Estimates, from a fitted model

Columns: ML-estimated Debye temperature [K]; ML-estimated atomic volume [Å³ per atom]
ZnAgPb | 162 20.8
Li2Eu | 176 29.9
PrPPt | 261 20.2
Ge0.83Fe0.17Te | 217 25.7
LiBr0.9I0.1 | 244 21.9
TiRe2 | 328 15.40
BOs4F12 | 221 12.82
Ag2SbS3 | 164 22.4
Ga8Cu3Se15 | 253 23.3
ErZrP | 312 20.8
Fe2PbRh | 231 15.00
Tb2.84Dy0.06SnPt2 | 223 23.0
InCuSn2 | 197 22.5
NbIr0.2Pt0.8As | 253 15.93
CdNi2Sb2Se | 250 19.51
PS3 | 204 25.3
LaNiGe3 | 305 18.84
NdIrBi2 | 180 25.0
YRhO3 | 472 11.33
Nb3.46Si0.54 | 335 17.43
Mo0.09S2W0.91 (No. 160) | 270 17.74
POs3 | 307 13.51
CuCd2InS4 (No. 216) | 238 23.0
AlMo4Si0.9Ge0.1 | 465 14.76
Ni0.99Cu0.01 | 468 10.92
DyMnAg | 221 21.1
Zr3Sn2 | 303 22.3
IrSi3Au | 312 15.82
La3As5O | 259 23.6
TbZrGe | 289 22.9
TaSe1.3S0.7 | 202 21.2
Zn3Ni3Ge3Ru | 337 13.70